Machine-learning estimates, not calculations

wurtzite GaN, single N interstitial with an interstitial Be atom as its nearest neighbour by estimated HSE06 -> binding energy of the neutral pair 3.25 eV
wurtzite ZnO, C_O-Si_O complex by ML-predicted HSE06 -> association energy for C_O(+2) + Si_O(+2) → C_O–Si_O(+4) 1.96 eV
HfO2 [Pca21], As_Hf-B_Hf complex by ML-estimated HSE06 -> association energy for As_Hf(-3) + B_Hf(-2) → As_Hf–B_Hf(-5) 0.15 eV
θ-Al2O3, C on O's site next to N on O's site by estimated HSE06 -> equilibrium binding energy at the valence band's top 0.65 eV
anatase (TiO2), 1NN complex of C at a site normally held by O with an interstitial Li atom by ML-estimated HSE06 -> association energy for C_O(+4) + Li_i(+1) → C_O–Li_i(+5) -0.16 eV
silicon, Pd on Si's site next to interstitial Ni by ML-predicted HSE06 -> binding energy associated with Pd_Si(-1) + Ni_i(0) → Pd_Si–Ni_i(-1) 0.53 eV
C [Fd-3m], Si replacing a C atom next to an extra, interstitial N atom by ML-estimated HSE06 -> energy released by the reaction Si_C(0) + N_i(0) → Si_C–N_i(0) 0.29 eV
α-quartz SiO2, nearest-neighbor pair of an O atom at an interstitial site and Ag in place of one Si atom by ML-predicted HSE06 -> binding energy of the pair in charge state -1 2.29 eV
beta-Ga2O3, nearest-neighbor pair of substitutional Te on the O sublattice and a Li_Ga substitution by ML-predicted HSE06 -> binding energy associated with Li_Ga(-2) + Te_O(+2) → Li_Ga–Te_O(0) 2.89 eV
cubic InP [F-43m], single Cu interstitial and the P_In substitutional defect side by side by surrogate HSE06 -> binding energy evaluated at mid-gap 0 eV
ceria (CeO2) [Fm-3m], complex of boron on the cerium site and the cerium vacancy by ML-estimated HSE06 -> complex binding energy with E_F at mid-gap 0.52 eV
wurtzite AlN [P63mc], 1NN complex of O substituting for N with Sn at a site normally held by Al by ML-predicted HSE06 -> binding energy of the complex formed via O_N(-1) + Sn_Al(-1) → O_N–Sn_Al(-2) 1.76 eV
baddeleyite (ZrO2), Ca-on-Zr substitution with an interstitial Co atom as its nearest neighbour by estimated HSE06 -> binding energy (positive if they attract) (Ca_Zr(-2) + Co_i(+3) → Ca_Zr–Co_i(+1)) 1.84 eV
cubic In2O3, Ba_In-Mo_In pair by ML-HSE06 -> binding energy of the pair in charge state +2 1.34 eV
hexagonal La2O3, complex of one As atom in place of a host O atom and the Lu_La substitutional defect at nearest-neighbour separation by surrogate HSE06 -> stabilization energy of the pair in As_O(+7) + Lu_La(0) → As_O–Lu_La(+7) 0.75 eV
hafnon, HfSiO4, substitutional Cl on the O site next to substitutional Al on the Si site by surrogate HSE06 -> binding energy (positive if they attract) (between neutral defects) 6.66 eV
α-SnO [P4/nmm], F_O-Zr_Sn complex by ML-predicted HSE06 -> binding energy (positive if they attract) (Fermi level at the valence band's top) 0.01 eV
InGaZnO4 [P2/m], substitutional P on the Ga site adjacent to Na at a site normally held by In, an ordered alloy by surrogate HSE06 -> binding energy of the pair in charge state +1 1 eV
zinc-blende BAs, Sb substituting for B paired with a N interstitial by ML-predicted HSE06 -> binding energy (positive if they attract) (Sb_B(0) + N_i(-1) → Sb_B–N_i(-1)) 0.4 eV
α-BeO, Cl atom occupying an O site next to the Be vacancy by estimated HSE06 -> stabilization energy of the pair in Cl_O(+1) + v_Be(0) → Cl_O–v_Be(+1) 3.31 eV
Hf0.5Zr0.5O2 in hafnia's polar orthorhombic form, with Hf and Zr in alternate (001) planes, V_Hf defect and B on the Zr sublattice side by side by surrogate HSE06 -> binding energy (attraction positive) for B_Zr(0) + v_Hf(0) → B_Zr–v_Hf(0) 1.18 eV
beta-Si3N4 [P63/m], Sn in place of one Si atom paired with interstitial H by surrogate HSE06 -> binding energy (positive if they attract) (Sn_Si(-2) + H_i(-1) → Sn_Si–H_i(-3)) -0.71 eV
zinc-blende GaAs, Fe on Ga's site next to interstitial N by ML-HSE06 -> charge-conserving binding energy for Fe_Ga(-1) + N_i(-1) → Fe_Ga–N_i(-2) -0.02 eV
In0.5Ga0.5As, with In and Ga in alternate (001) planes (the real alloy is mostly random), nearest-neighbor pair of a W_In substitution and nickel replacing an indium atom by estimated HSE06 -> complex binding energy, Ni_In(-1) + W_In(+1) → Ni_In–W_In(0) 0.24 eV
diamond-cubic Ge [Fd-3m], Mg_Ge-Zn_Ge complex by surrogate HSE06 -> binding energy with the Fermi level at the conduction band's bottom -1.5 eV
4H-SiC, nearest-neighbor pair of a nitrogen interstitial and a beryllium interstitial by ML-estimated HSE06 -> pair binding energy for a Fermi level at mid-gap 2.88 eV
zircon-type ZrSiO4, Cd_Zr substitutional defect and F occupying one O site on neighbouring sites by ML-estimated HSE06 -> binding energy (positive if they attract) (Cd_Zr(-2) + F_O(+1) → Cd_Zr–F_O(-1)) 1.21 eV
2H-WSe2, F on Se's site next to a vacancy of W by estimated HSE06 -> charge-conserving binding energy for F_Se(0) + v_W(-2) → F_Se–v_W(-2) 2.27 eV
hexagonal boron nitride, vanadium interstitial defect adjacent to a N-on-B antisite defect by surrogate HSE06 -> pair binding energy (positive = bound) for N_B^0 + vanadium_i^-1 ⇌ (N_B–vanadium_i)^-1 3.99 eV
rutile GeO2, Mg_Ge substitution paired with interstitial Ni by estimated HSE06 -> binding energy at E_F = the valence band's top 0.89 eV
CaF2 [Fm-3m], Al replacing a Ca atom next to an extra, interstitial F atom by ML-HSE06 -> energy gain upon Al_Ca(-1) + F_i(-1) → Al_Ca–F_i(-2) 0.03 eV
2H-MoS2 [P63/mmc], F on S's site next to Ga on Mo's site by ML-predicted HSE06 -> energy lowering upon pairing, F_S(+1) + Ga_Mo(-1) → F_S–Ga_Mo(0) 1.2 eV